ML estimates for possibly hypothetical materials:

Formula & Symmetry & System & Method & Remark & Result \\
\hline
monoclinic SnSi$_2$O$_5$ & P2$_1$/c & - & ML-r2SCAN+rVV10 & - & m$_h$* 3.6 m_0 \\
HfRe3 & P-6m2 & (10-10) surface & ML-DFT (r2SCAN) & - & surface energy 2.86 J m⁻² \\
BaBO$_x$ glass (Ba:B = 66:34) & - & - & ML-r2SCAN+rVV10 & a learned potential made the glass & mass density 4.90 g/cm3 \\
hexagonal Pd$_3$GaSi$_2$ & P6/mmm & neutral Pd vacancy, at the Pd-rich extreme & ML-DFT (r2SCAN) & - & ΔE$_f$ 1.78 eV \\
tetragonal W$_3$Mn & P4/mmm & neutral Mn vacancy, at the Mn-rich extreme & ML-DFT (r2SCAN) & - & ΔE$_f$ 2.40 eV \\
orthorhombic SrSe$_2$ & Pbcn & - & ML-hybrid DFT (HSE06) & - & predicted bandgap 1.84 eV \\
tetragonal Sr$_4$ZnO$_5$ (100) & I4/m & from the bulk band edges & ML-DFT (r2SCAN) & - & ionization potential (IP) 3.83 eV \\
Ge4H8I2NpO3 & P2/m & - & ML-r2SCAN+rVV10 & without LO-TO splitting & highest Γ-point phonon frequency 3222 cm⁻¹ \\
cubic Ag$_3$PO$_4$(100) with a cubic MgAu(110) overlayer & - & - & ML-r2SCAN+rVV10 & this method failed a lab check & work of separation 2.17 J m⁻² \\
bismuth gallium oxide glass (Ga/(Bi+Ga) = 0.26) & - & - & ML-DFT (r2SCAN) & a learned potential made the glass & static k value 22.4 \\
GaN(10$\bar{1}$0) with a NiAs overlayer & - & - & ML-r2SCAN with HSE06 band edges & this method failed a lab check & n-type Schottky barrier 1.11 eV \\
Sr2CuTiTe5 & Cmc21 & - & ML-DFT (r2SCAN) & - & plasma frequency 1.65 eV \\
orthorhombic ZrPtZn$_2$ & Cmcm & - & ML-DFT (r2SCAN) & - & plasma frequency 4.05 eV \\
crystalline Nb$_3$Ca in contact with a-HfSiO$_4$ & - & - & ML-DFT (r2SCAN) & a learned potential made the glass; this method failed a lab check & eWF 3.71 eV \\
cubic Cu$_3$CdSi$_4$O$_{12}$ & Im$\bar{3}$ & - & ML-r2SCAN+U & - & static relative permittivity 20.1 \\
NbMnGe on Ge(111) & - & - & ML-DFT (r2SCAN) & - & interfacial energy 1.47 J m⁻² \\
C$_3$H glass (mass density 2.372 g cm⁻³) & - & - & ML-r2SCAN+rVV10 & a learned potential made the glass & formation energy 0.36 eV per atom \\
monoclinic MgCuIrO$_3$ & Cm & - & ML-r2SCAN+rVV10 & - & formation enthalpy -1.42 eV per atom \\
rhombohedral CuCa$_3$FeO$_6$ & R$\bar{3}$c & - & ML-r2SCAN+U & - & effective mass of electrons 4.3 m_0 \\
hexagonal CdSe(0001)A/orthorhombic In$_4$Te$_3$(100) heterojunction & - & - & ML-r2SCAN+rVV10 with HSE06 band edges & - & band offset VBM(CdSe) − VBM(In$_4$Te$_3$) -1.16 eV \\
rhombohedral As$_2$TeO$_7$ & R3c & at T = 300 K & ML-r2SCAN+rVV10 & - & lattice thermal conductivity κ$_{pure}$ of isotopically pure material 2.09 W/mK \\
AlP(110) with a ZrB$_{12}$ overlayer & - & - & ML-r2SCAN with HSE06 band edges & this method failed a lab check & n-type Schottky barrier 0.45 eV \\
orthorhombic PtSi(011)/hexagonal BaAgSb(0001) interface & - & - & ML-r2SCAN+rVV10 with HSE06 band edges & this method failed a lab check & n-type Schottky barrier 0.72 eV \\
trigonal Mg$_2$BeO$_3$ & P$\bar{3}$m1 & at T = 300 K & ML-DFT (r2SCAN) & - & lattice thermal conductivity κ$_{pure}$ of isotopically pure material 21.5 W/mK \\